- Ba2SiO4 (space group P6_3), point defect Li_O, in the growth limit that most favours this defect: ML-r²SCAN with HSE06 band edges (remark: further charges may be stable) formation energy with Fermi level in mid gap 0.63 eV